{"compound": "W₆Co₁₆Si₇(100) surface", "space_group": "Fm3̄m", "method": "ML-DFT-r2SCAN", "workfunction [eV]": 4.78}
{"compound": "interface of GaAs₀.₅P₀.₅ with In₀.₈₁₂₅Al₀.₀₆₂₅Ga₀.₁₂₅P grown on GaAs(001)", "method": "ML-HSE06 + SOC", "remark": "this method failed a lab check", "conduction band lineup (In₀.₈₁₂₅Al₀.₀₆₂₅Ga₀.₁₂₅P measured from GaAs₀.₅P₀.₅) [eV]": -0.30}
{"compound": "Nb₈B₈O₃₁S", "space_group": "Cm", "method": "ML-r²SCANh", "electronic contribution to the dielectric constant": 4.64}
{"compound": "Sr₂As₂O₅", "space_group": "P2₁/m", "system": "T = 300 K", "method": "ML-DFT-r2SCAN", "κL (isotopically pure) [W/(m K)]": 2.64}